Calculated results with some random noise added

| compound | space group | case | method | result |
|---|---|---|---|---|
| monoclinic HfO2 | P21/c | Sr on Hf's site next to a vacancy of O | approximate HSE06 | binding energy associated with Sr_Hf(-2) + v_O(0) → Sr_Hf–v_O(-2) 0.58 eV |
| low quartz (SiO2) | - | one S atom in place of a host O atom directly beside Ga substituting for Si | approximate HSE06 | binding energy (positive if they attract) (Ga_Si(-1) + S_O(0) → Ga_Si–S_O(-1)) 0.37 eV |